Within ML-r²SCAN, a-W$_{86}$Ti$_7$Hf$_7$ (at.%) (remark: a learned potential made the glass; the modulus is about 15% above a fully relaxed glass's) is found to have a Young's modulus of 200 GPa.
Within ML-r²SCAN, amorphous Y63Ta37 (remark: a learned potential made the glass; the modulus is about 15% above a fully relaxed glass's) is found to have a Young's modulus of 50.2 GPa.
Within ML-r2SCAN+rVV10, non-crystalline (TiO$_2$)$_{0.864}$(Y$_2$O$_3$)$_{0.136}$ (remark: a learned potential made the glass) is found to have a Young's modulus of 123 GPa.
Within ML-r2SCAN+rVV10, amorphous Ge32In20Sb48 (remark: a learned potential made the glass) is found to have a Young's modulus of 45.4 GPa.
Within ML-r2SCAN+rVV10, amorphous Si56Ti25B12Al7 oxide (remark: a learned potential made the glass) is found to have a Young's modulus of 61 GPa.
non-crystalline (TiO$_2$)$_{0.461}$(SrO)$_{0.377}$(GeO$_2$)$_{0.115}$(Nb$_2$O$_5$)$_{0.047}$ was studied in ML-r2SCAN+rVV10 (remark: a learned potential made the glass), where its Young's modulus equals 77 GPa.
Within ML-r2SCAN+rVV10, amorphous Hf45Ta34Ti21 oxide (remark: a learned potential made the glass) is found to have a Young's modulus of 121 GPa.
non-crystalline (Ta$_2$O$_5$)$_{0.449}$(WO$_3$)$_{0.377}$(HfO$_2$)$_{0.174}$ was studied in ML-r2SCAN+rVV10 (remark: a learned potential made the glass), where its Young's modulus equals 71 GPa.
Within ML-r2SCAN+rVV10, amorphous Ge28Se65Te7 (remark: a learned potential made the glass) is found to have a Young's modulus of 14.4 GPa.
Within ML-r2SCAN+rVV10, non-crystalline Lu$_{49}$N$_{51}$ (at.%, ρ = 2.738 g/cm³) (remark: a learned potential made the glass) is found to have a Young's modulus of 168 GPa.
Within ML-r²SCAN, a-Co$_{78}$Nb$_4$B$_9$C$_9$ (at.%) (remark: a learned potential made the glass; the modulus is about 15% above a fully relaxed glass's) is found to have a Young's modulus of 169 GPa.
Within ML-r²SCAN, a-Mo$_{56}$Ti$_{28}$Au$_{16}$ (at.%) (remark: a learned potential made the glass; the modulus is about 15% above a fully relaxed glass's) is found to have a Young's modulus of 125 GPa.
Within ML-r²SCAN, a-Bi$_{62}$Si$_{38}$ (at.%) (remark: a learned potential made the glass; the modulus is about 15% above a fully relaxed glass's) is found to have a Young's modulus of 35.6 GPa.
Within ML-r2SCAN+rVV10, non-crystalline (HfO$_2$)$_{0.9}$(WO$_3$)$_{0.1}$ (remark: a learned potential made the glass) is found to have a Young's modulus of 129 GPa.
non-crystalline (Lu$_2$O$_3$)$_{0.475}$(SiO$_2$)$_{0.333}$(Ta$_2$O$_5$)$_{0.108}$(Y$_2$O$_3$)$_{0.083}$ was studied in ML-r2SCAN+rVV10 (remark: a learned potential made the glass), where its Young's modulus equals 107 GPa.
Within ML-r²SCAN, amorphous Co33B30Fe26Y11 (remark: a learned potential made the glass; the modulus is about 15% above a fully relaxed glass's) is found to have a Young's modulus of 154 GPa.
Within ML-r2SCAN+rVV10, non-crystalline SnO$_2$–ZnO–In$_2$O$_3$ (46 mol% SnO$_2$, 39.1 mol% ZnO, 14.9 mol% In$_2$O$_3$) (remark: a learned potential made the glass) is found to have a Young's modulus of 114 GPa.
Within ML-r2SCAN+rVV10, amorphous Ge56Pb38Se6 (remark: a learned potential made the glass) is found to have a Young's modulus of 43.1 GPa.
Within ML-r2SCAN+rVV10, non-crystalline Si$_{0.7}$B$_{0.3}$O$_{0.4}$N$_{0.97}$ (remark: a learned potential made the glass) is found to have a Young's modulus of 181 GPa.
Within ML-r2SCAN+rVV10, amorphous Si42Lu36Hf22 oxide (remark: a learned potential made the glass) is found to have a Young's modulus of 98 GPa.
a-Ti$_{66}$Cu$_{34}$ (at.%) was studied in ML-r²SCAN (remark: a learned potential made the glass; the modulus is about 15% above a fully relaxed glass's), where its Young's modulus equals 94 GPa.
amorphous Sb66Mg34 oxide was studied in ML-r2SCAN+rVV10 (remark: a learned potential made the glass), where its Young's modulus equals 101 GPa.
amorphous Si80Al11Zn9 oxide was studied in ML-r2SCAN+rVV10 (remark: a learned potential made the glass), where its Young's modulus equals 67 GPa.
amorphous Hf59Al27Si7Y7 oxide was studied in ML-r2SCAN+rVV10 (remark: a learned potential made the glass), where its Young's modulus equals 143 GPa.